Estimated by a model fitted to DFT

Q: What does estimated r²SCAN+rVV10 give for Pnma Ni2Ge(101) covered by Fm-3m InTe(111)?
A: The interface separation energy is 1.72 J/m².

Task: estimate the estimated r²SCAN+rVV10 result for Y(0001) on Hf-ended HfB2(0001) (aluminium diboride structure) (remark: this method has passed no lab check, and failed one on pairs that react).
Answer: work of interfacial separation per unit area 3.15 J/m²

Task: estimate the estimated r²SCAN+rVV10 result for I4/mcm TiSb2(110) covered by Pbcn FeAl3Si2(001).
Answer: interface separation energy 2.21 J/m²

Q: What does estimated r²SCAN+rVV10 give for P4/nmm NdSF(001) covered by I4/mcm Ta2Ni(211) (remark: this method failed a lab check: work of separation)?
A: The interface separation energy is 2.18 J/m².

Task: estimate the estimated r²SCAN+rVV10 result for Fm-3m TiC(100) covered by Fm-3m Co2MnSn(100).
Answer: interface separation energy 4.57 J/m²

Q: What does estimated r²SCAN+rVV10 give for P63mc AlN(10-10) on Pm-3m Sr3BiN(110)?
A: The interface separation energy is 1.3 J/m².

Task: estimate the estimated r²SCAN+rVV10 result for P63/mmc Co(10-10) on Fm-3m La(100).
Answer: interface separation energy 3.62 J/m²

Task: estimate the estimated r²SCAN+rVV10 result for I4/mmm Gd2BiO2(101) covered by Im-3m Ta(111).
Answer: interface separation energy 2.7 J/m²